Y32Sn3GeTe16Se9S3 (space group P1), (101) surface by ML-RPBE => RPBE adsorption energy of H -0.49 eV
cobalt osmium arsenide (CoOs2As2) (space group Fddd), (001) slab by ML-RPBE => RPBE adsorption energy of H -0.44 eV
Ba2Ra14TiTe4Pd3 (space group P2_1/m), (111) slab by an ML model of the study of adsorption in HSE06+D4 (starting from r2SCAN's structures) => ΔE_ads of H (HSE06-D4) -0.81 eV
gallium hafnium phosphide (Ga3Hf2P) (space group P4/mmm), (001) slab by ML-RPBE => RPBE adsorption energy of H 0.05 eV
silver palladium sulfide (AgPd2S3) (space group P-3m1), (01-12) slab by ML-r²SCAN => r2SCAN-calculated oxygen adsorption energy ΔE_O 1.51 eV
tungsten manganese silicide (W2Mn3Si) (space group P-62c), (10-12) slab by an ML model of the study of adsorption in HSE06 (starting from r2SCAN's structures) => HSE06 adsorption energy of NH3 -1.22 eV
V-Cr-Al compound VCr3Al2 (space group P4mm), (106) slab by ML-RPBE => RPBE adsorption energy of H -0.70 eV
zinc sulfide (ZnS) (space group Cm), (11-1) slab by ML-RPBE => adsorption energy of OH calculated with the RPBE functional 1.56 eV
CaYPd2 (space group P4/mmm), (001) surface by ML-r²SCAN => r²SCAN adsorption energy of CO -1.41 eV
Ru-Rh compound Ru3Rh (space group P6_322), (11-21) slab by ML-RPBE => adsorption energy of OH calculated with the RPBE functional -0.09 eV
ZnIB3 (space group Cmcm), (131) slab by ML-RPBE => RPBE adsorption energy of O -0.21 eV
CdCu2GeTeSe3 (space group Cm), (010) slab by ML-RPBE => adsorption energy of CH3 calculated with the RPBE functional 1.18 eV
ScZr2Ni4Ge2Si2 (space group Immm), (001) surface by an ML model of the study of adsorption in HSE06 (starting from r2SCAN+rVV10's structures) => E_ads(O) from HSE06 -1.78 eV
Al2V4Co8SiAu (space group C2), (010) slab by ML-r²SCAN => r2SCAN-calculated oxygen adsorption energy ΔE_O -1.89 eV
In-Ga compound InGa4 (space group P-3), (0001) slab by an ML model of the study of adsorption in HSE06+D4 (starting from r2SCAN's structures) => ΔE_ads of O (HSE06-D4) 0.62 eV
Zr5Pd5Cu2Ga8 (space group P2/c), (010) surface by ML-RPBE => adsorption energy of OH calculated with the RPBE functional -1.38 eV